Surrogate-model predictions for known or invented materials (not simulated directly):

BiO3Y (Pm-3m), oxygen diffusion via vacancies, ion charge: -2, path: the easiest by ML-r2SCAN on a learned potential's paths -> activation energy for migration 0.55 eV
CuH15C13N3O5 (P2/m) by ML-r2SCAN+rVV10 -> shear modulus 8.1 GPa
MoTaW2 (F-43m) by ML-DFT-PBEsol -> ρ(300 K) 4.45 uOhm cm
Ba2Pd3Sn5 (Ibam) by ML-DFT-r2SCAN -> shear modulus 27.5 GPa